A fitted model's guesses for materials that may not exist.

Crystal, Space group, Method, Result
Ca2Rh6Ga, C2/m, ML-r2SCAN meta-GGA, reflectance (650 nm) 66.6 %
Mn₄CoCr₅, P4/mmm, ML-r2SCAN meta-GGA, log moment slope with log volume 1.05
MnCoPt₃, Cmcm, ML-r2SCAN meta-GGA, colour CIELAB (L*) 82.4
CsBaPuBr₆, P3̄1c, ML-r2SCAN+U, magnetisation 0.139 T
La₄Nb₄Ga₈Cu₃Ir, I4̄m2, ML-r2SCAN meta-GGA, resistivity times mean free path 28.2 ×10⁻¹⁶ Ω m²
Y₃Er₉Hf₂Cu₃Si₉Rh₆, Immm, ML-r2SCAN meta-GGA, interband ε2 (2 eV) 17.6
CrO₃, P6/mmm, ML-r2SCAN+SOC, valence spin splitting 0.00 meV